Surrogate-model predictions

crystal, method, remark, work of separation [J m⁻²]
Ba3As2O8(0001) [R-3m]/LiI(100) [Fm-3m], surrogate r2SCAN+rVV10, -, 0.29
TaN(11-20) [P-6m2]/CoSn(10-10) [P6/mmm], surrogate r2SCAN+rVV10, -, 3.32
Au(001) on Al-terminated Ta2AlC(0001), surrogate r2SCAN+rVV10, "this method has passed no lab check, and failed one on pairs that react", 3.46
ZrW2(111) [Fd-3m]/YCo5(11-21) [P6/mmm], surrogate r2SCAN+rVV10, -, 4.8
K(110) on Li2CO3(001), surrogate r2SCAN+rVV10, this method failed a lab check: a work of adhesion's change between two substrates, 0.5
R-3m Ti5Al2C3(0001) on I4/mcm Co2B(110), surrogate r2SCAN+rVV10, -, 5.03
Er(10-10) [P63/mmc]/MgCu2(100) [Fd-3m], surrogate r2SCAN+rVV10, -, 2.69
Pbcn W2C(101) on P63/mmc Zr2N2S(0001), surrogate r2SCAN+rVV10, this method failed a lab check: work of separation, 3.17
P4/nmm NdOBr(001) on Fd-3m ZnFe2O4(100), surrogate r2SCAN+rVV10, -, 1.07
TaAs(101) [I41md]/RbTmS2(0001) [R-3m], surrogate r2SCAN+rVV10, this method failed a lab check: work of separation, 0.36
TaN(100) [Fm-3m]/RuAs2(010) [Pnnm], surrogate r2SCAN+rVV10, this method failed a lab check: work of separation, 2.04
LaCd(100) [Pm-3m]/Fe(100) [Im-3m], surrogate r2SCAN+rVV10, -, 2.44
Ce(001) on LaGaO3(100), surrogate r2SCAN+rVV10, this method failed a lab check: a work of adhesion's change between two substrates, 2.65
SiO2(001) [I-42d]/ZnWO4(010) [P2/c], surrogate r2SCAN+rVV10, -, 1.8
PdTe(0001) [P63/mmc]/MgF2(110) [P42/mnm], surrogate r2SCAN+rVV10, this method failed a lab check: work of separation, 0.24
P63/mmc Ti2GaN(0001) on I4/mmm In(001), surrogate r2SCAN+rVV10, -, 3.06
TbZn(111) [Pm-3m]/TiB2(10-12) [P6/mmm], surrogate r2SCAN+rVV10, -, 3.47
Ta3B2(100) [P4/mbm]/TaN(10-10) [P-6m2], surrogate r2SCAN+rVV10, -, 3.48
Ca(111) on OsO2(110), surrogate r2SCAN+rVV10, "this method has passed no lab check, and failed one on pairs that react", 3.81
Pm-3m TiRu(111) on P63/mmc Lu(0001), surrogate r2SCAN+rVV10, -, 4.31
NiMnSb(111) [F-43m]/Hf5Ge3(0001) [P63/mcm], surrogate r2SCAN+rVV10, -, 3.27
LaCu2(10-10) [P6/mmm]/Ca2SnO4(010) [Pbam], surrogate r2SCAN+rVV10, this method failed a lab check: work of separation, 3.01
Nb(110) on CaTiO3(001), surrogate r2SCAN+rVV10, this method failed a lab check: a work of adhesion's change between two substrates, 2.06
CuAu(101) on KBr(001), surrogate r2SCAN+rVV10, this method failed a lab check: a work of adhesion's change between two substrates, 0.48
TaIr3(100) [Pm-3m]/InGa3N4(010) [Cm] [wurtzite (11-20)], surrogate r2SCAN+rVV10, this method failed a lab check: work of separation, 4.52
Nb5Te4(110) [I4/m]/TiAl3(101) [I4/mmm], surrogate r2SCAN+rVV10, -, 1.58
TaO2(110) [P42/mnm]/CrB(010) [Cmcm], surrogate r2SCAN+rVV10, -, 3.03
Pm-3m LaZn(100) on F-43m GaAs(100), surrogate r2SCAN+rVV10, this method failed a lab check: work of separation, 2.35
F-43m NiMnSb(100) on I41/amd YSi2(001), surrogate r2SCAN+rVV10, -, 3.74
P4/mmm MnGa(001) on P63/mmc Zr(10-10), surrogate r2SCAN+rVV10, -, 3.79
Fddd RuGa2(001) on P63/mmc InSe(0001), surrogate r2SCAN+rVV10, -, 0.68
IrGe(001) [Pnma]/CaSe(100) [Fm-3m], surrogate r2SCAN+rVV10, this method failed a lab check: work of separation, 0.77